ML estimates for materials that may not exist (not simulated directly)

Crystal & Space group & Method & Result \\
\hline
cubic LaH2(110)/cubic NiMnSb(111) junction & - & ML-r2SCAN+rVV10 & shortest nearest-neighbour distance across the interface 1.76 angstrom \\
Ti3Ga2Zn & Cmmm, #65 & ML-DFT (r2SCAN) & minimum unscreened ħω_p over polarizations 3.22 eV \\
VCr3O6 & R3 & ML-r2SCAN+U & hole effective mass in the ab plane 10.4 m_0 \\
ScTi2As3 & C2/m, #12 & ML-DFT (r2SCAN) & cohesive energy (E_coh) 4.85 eV/atom \\